According to ML-r2SCAN and HSE06, orthorhombic potassium magnesium aluminum fluoride (KMgAlF6) (Pnma, No. 62) has an εs of 5.9.
According to ML-r2SCAN+rVV10 with HSE06 band edges, Rh (001) on top of LaInO3 (010) (orthorhombic perovskite structure) has an n-type Schottky barrier of 2.1 eV.
At the ML model of a learned potential level, amorphous Sb18Ge22As13S40Se7 shows a ρ_mass of 4.0 g/cm3.
According to ML-r2SCAN, quasi-harmonic to first order, cubic intermetallic Yb4Bi3 (I-43d, No. 220) has an αV/3 at 300 K (r2SCAN) of 16 ppm/°C.